Within ML-DD-r²SCANH with spin-orbit coupling, MnZrS6 in Pm is found to have a DD-r²SCANH Eg(min. direct) − Eg(fundamental) of 0.051 eV.

Within ML-DD-r²SCANH with spin-orbit coupling, monoclinic SbP3Se6 in P21/m is found to have a DD-r²SCANH Eg(min. direct) − Eg(fundamental) of 0.103 eV.

Within ML-DD-r²SCANH with spin-orbit coupling, monoclinic Ba4MgGeAu2 in P21/c is found to have a DD-r²SCANH Eg(min. direct) − Eg(fundamental) of 0.070 eV.

Within ML-DD-r²SCANH with spin-orbit coupling, monoclinic AgCuHgCdBr6 in C2 is found to have a DD-r²SCANH Eg(min. direct) − Eg(fundamental) of 0.012 eV.

BaSe in C2/c was studied in ML-DD-r²SCANH with spin-orbit coupling, where its DD-r²SCANH Eg(min. direct) − Eg(fundamental) equals 0.081 eV.

orthorhombic Sr2GeO4 in Pnma was studied in ML-DD-r²SCANH with spin-orbit coupling, where its DD-r²SCANH Eg(min. direct) − Eg(fundamental) equals 0.014 eV.

Within ML-DD-r²SCANH with spin-orbit coupling, Cs4HfZrO6 in P-4m2 is found to have a DD-r²SCANH Eg(min. direct) − Eg(fundamental) of 0.014 eV.

Within ML-DD-r²SCANH with spin-orbit coupling, monoclinic CoIn2Te4 in Cm is found to have a DD-r²SCANH Eg(min. direct) − Eg(fundamental) of 0.118 eV.

Within ML-DD-r²SCANH with spin-orbit coupling, tetragonal Sr2TiGe2O8 in P4bm is found to have a DD-r²SCANH Eg(min. direct) − Eg(fundamental) of 0.033 eV.

monoclinic LaV7O12 in P21/c was studied in ML-DD-r²SCANH with spin-orbit coupling, where its DD-r²SCANH Eg(min. direct) − Eg(fundamental) equals 0.039 eV.

Within ML-DD-r²SCANH with spin-orbit coupling, LaOS in P21/c is found to have a DD-r²SCANH Eg(min. direct) − Eg(fundamental) of 0.540 eV.

Within ML-DD-r²SCANH, monoclinic Sc4Al2Te9 in P21/c is found to have a DD-r²SCANH Eg(min. direct) − Eg(fundamental) of 0.028 eV.

Li2PbSiS4 in I-42m was studied in ML-DD-r²SCANH with spin-orbit coupling, where its DD-r²SCANH Eg(min. direct) − Eg(fundamental) equals 0.064 eV.

Within ML-DD-r²SCANH with spin-orbit coupling, monoclinic NaTa3O8 in P21/m is found to have a DD-r²SCANH Eg(min. direct) − Eg(fundamental) of 0.041 eV.

MgIr2O4 in Ama2 was studied in ML-DD-r²SCANH with spin-orbit coupling, where its DD-r²SCANH Eg(min. direct) − Eg(fundamental) equals 0.049 eV.

Cs5Rb5As2S8I4 in P-1 was studied in ML-DD-r²SCANH with spin-orbit coupling, where its DD-r²SCANH Eg(min. direct) − Eg(fundamental) equals 0.002 eV.

monoclinic Cu2Hg2Se2BrCl in Pc was studied in ML-DD-r²SCANH with spin-orbit coupling, where its DD-r²SCANH Eg(min. direct) − Eg(fundamental) equals 0.006 eV.

rhombohedral Ni4Ag6Br7Cl7 in R3 was studied in ML-DD-r²SCANH with spin-orbit coupling, where its DD-r²SCANH Eg(min. direct) − Eg(fundamental) equals 0.030 eV.

orthorhombic ordered Ga0.5Sc0.5N in Pmn21 was studied in ML-DD-r²SCANH with spin-orbit coupling, where its DD-r²SCANH Eg(min. direct) − Eg(fundamental) equals 0.038 eV.

Within ML-DD-r²SCANH with spin-orbit coupling, tetragonal ordered BeSe0.2S0.8 in I-4m2 is found to have a DD-r²SCANH Eg(min. direct) − Eg(fundamental) of 0.175 eV.

rhombohedral KBiTi2O6 in R3 was studied in ML-DD-r²SCANH with spin-orbit coupling, where its DD-r²SCANH Eg(min. direct) − Eg(fundamental) equals 0.095 eV.

monoclinic Sb3NbV4O20 in Pm was studied in ML-DD-r²SCANH with spin-orbit coupling, where its DD-r²SCANH Eg(min. direct) − Eg(fundamental) equals 0.029 eV.

Within ML-DD-r²SCANH with spin-orbit coupling, CaLa2ZrS6 in C2/m is found to have a DD-r²SCANH Eg(min. direct) − Eg(fundamental) of 0.209 eV.

orthorhombic CsPO3 in Cmce was studied in ML-DD-r²SCANH with spin-orbit coupling, where its DD-r²SCANH Eg(min. direct) − Eg(fundamental) equals 0.032 eV.

Within ML-DD-r²SCANH with spin-orbit coupling, rhombohedral ZnBAsTe in R-3 is found to have a DD-r²SCANH Eg(min. direct) − Eg(fundamental) of 0.066 eV.

Within ML-DD-r²SCANH with spin-orbit coupling, monoclinic LuSeS in P21/c is found to have a DD-r²SCANH Eg(min. direct) − Eg(fundamental) of 0.903 eV.

trigonal LiZnPO4 in P31c was studied in ML-DD-r²SCANH with spin-orbit coupling, where its DD-r²SCANH Eg(min. direct) − Eg(fundamental) equals 0.019 eV.

Within ML-DD-r²SCANH with spin-orbit coupling, CaMgSn4O6 in Pnma is found to have a DD-r²SCANH Eg(min. direct) − Eg(fundamental) of 0.236 eV.

rhombohedral Li2SnBIF6 in R3 was studied in ML-DD-r²SCANH with spin-orbit coupling, where its DD-r²SCANH Eg(min. direct) − Eg(fundamental) equals 0.124 eV.

Within ML-DD-r²SCANH with spin-orbit coupling, CsFrSi6As6 in Pm is found to have a DD-r²SCANH Eg(min. direct) − Eg(fundamental) of 0.036 eV.

Within ML-DD-r²SCANH with spin-orbit coupling, RaPb2OSe2 in P-3m1 is found to have a DD-r²SCANH Eg(min. direct) − Eg(fundamental) of 0.018 eV.

hexagonal BaNiO3 in P63/mmc was studied in ML-DD-r²SCANH with spin-orbit coupling, where its DD-r²SCANH Eg(min. direct) − Eg(fundamental) equals 0.024 eV.